# Surrogate-model predictions

* AgMg(110)–PbWO₄(101) interface: ML-r²SCAN+rVV10 (remark: this method failed a lab check) work of separation 0.7 J/m²
* TiGe₂N₄ in No. 62: ML-r2SCAN meta-GGA static permittivity 16
* NiAl₄YCaGe₂ in No. 25: ML-r2SCAN meta-GGA bulk modulus 83 GPa
* In₈CrP₇F₄₈ in No. 1: ML-r2SCAN meta-GGA shear modulus 4.1 GPa
* FrCsLa2Zn4F16 in C2/m: ML-HSE06 hybrid DFT estimated band gap 7.0 eV
* ScNaSe₂ in No. 62: ML-r2SCAN meta-GGA shear modulus 26 GPa
* amorphous Si74Al21Ti5 oxynitride with 35% N: ML-r2SCAN meta-GGA (remark: a learned potential made the glass) estimated gap with tail states 2.3 eV
* La₁₇S₂₄(11̄0) surface in No. 1: ML-r2SCAN meta-GGA adsorption energy of OH by r2SCAN -2.3 eV
* cubic ZrO₂(111) contacted by rutile-type IrO₂(110): ML-r²SCAN+rVV10 with HSE06 band edges (remark: this method failed a lab check) electron barrier 2.7 eV
* Bi₄Zn₃HgAg₂Tl₂Se₁₂(111̄) surface in No. 5: ML-r2SCAN meta-GGA surface energy 0.3 J/m²
* SnAu₁₄Pd in No. 38: ML-r2SCAN meta-GGA estimated band gap 0.0 eV
* amorphous Ni–Fe–B–C (48 at.% Ni, 32 at.% Fe, 14 at.% B and 6 at.% C): ML-r2SCAN meta-GGA (remark: a learned potential made the glass) formation energy 0.0 eV/atom
* Mg4CaTe5 in R3m: ML-r2SCAN meta-GGA bulk modulus 36 GPa
* crystalline Sc3Zr on amorphous SiO2: ML-r2SCAN meta-GGA (remark: a learned potential made the glass) unrelaxed work of separation 4.0 J/m²
* Sn₂ZnMgSr(001) surface in No. 129: ML-r2SCAN meta-GGA surface energy 0.7 J/m²
* NiMg₂H₄ in No. 166: ML-r2SCAN meta-GGA hole mass 1.0 m_e
* W₅Sc₃Zr₁₀N₁₅ in No. 2: ML-r2SCAN meta-GGA resistivity at 300 K 45 μΩ cm
* Ba₂Ge(0001) surface in No. 189: ML-r2SCAN meta-GGA surface energy 0.5 J/m²
* In₃Ta–a-HfO₂ interface: ML-r2SCAN meta-GGA (remark: a learned potential made the glass; this method failed a lab check) effective work function 4.0 eV
* amorphous Bi59Li22Si13Hf6 oxide: ML-r²SCAN+rVV10 (remark: a learned potential made the glass) formation energy -1.9 eV/atom
* diamond(100) with a Mg overlayer: ML-r2SCAN meta-GGA interface energy 3.5 J/m²
* V₂B₃ in No. 63: ML-r2SCAN meta-GGA estimated band gap 0.0 eV
* KCu4As2 in R-3m, Cu and K on each other's sites, charge: 0: ML-r²SCAN+rVV10 energy to exchange two nearby atoms 2.9 eV
* Rb₂Ga₂O₇H₆ in No. 41: ML-r2SCAN meta-GGA mean electron mass 0.4 electron masses
* TiK₂Te₃O₁₂ in No. 166: ML-r2SCAN meta-GGA electronic permittivity by r2SCAN 3.8
* ScNaCl₄ in No. 60: ML-r²SCAN+rVV10 mean electron mass 12 electron masses
* Fe₆SiO₈ in No. 162: ML-DD-r²SCANH with spin-orbit coupling estimated band gap 2.6 eV
* Li₂Ge₄As₃P₃ in No. 36: ML-GW (G0W0@r²SCAN) estimated band gap 1.7 eV
* Ni(001)–LaInO₃(100) interface: ML-r²SCAN+rVV10 with HSE06 band edges electron barrier 1.4 eV
* amorphous GeAlScON (17.5 at.% Ge, 17.1 at.% Al, 4.3 at.% Sc, 48.8 at.% O and 12.2 at.% N): ML-r2SCAN meta-GGA (remark: a learned potential made the glass) formation energy -2.3 eV/atom
* SiGe(110) with a Ti₃Rh₅ overlayer: ML-r2SCAN meta-GGA interface energy 0.1 J/m²
* tetragonal BaTiO₃(100) on a hexagonal NdGa₂(0001) substrate: ML-r²SCAN+rVV10 (remark: this method failed a lab check) work of separation 2.7 J/m²